ML estimates for known or invented materials

We ran ML-r²SCAN on the (001) surface of Ga2SC (Pmmn) and found that its IP is 5.4 eV.
We ran ML-r²SCAN+rVV10 on the (001) CuAu-ordered CGSe surface and found that its IP is 4.8 eV.
When the (100) zircon-type gadolinium(III) arsenate surface is calculated with ML-r²SCAN, the IP is 7.7 eV.
We ran ML-r²SCAN+rVV10 on the (110) orthorhombic cesium praseodymium cadmium telluride CsPrCdTe3 surface (Cmcm, orthorhombic) (remark: 4f levels left out) and found that its IP is 4.2 eV.
We ran ML-r²SCAN+U on the (100) tetragonal chromium tin vanadium oxide CrSnVO6 surface (P4_2nm, tetragonal) and found that its IP is 6.9 eV.
When the (11-2) monoclinic K2CdOs2O6 surface (C2/m, monoclinic) is calculated with ML-r²SCAN, the IP is 3.5 eV.
When the (100) monoclinic potassium iron protactinium oxide KFePaO5 surface (C2/c, monoclinic) is calculated with ML-r²SCAN, the IP is 5.0 eV.
We ran ML-r²SCAN on the (10-11) rhombohedral nickel silicide NiSi64 surface (R-3m, rhombohedral) and found that its IP is 5.0 eV.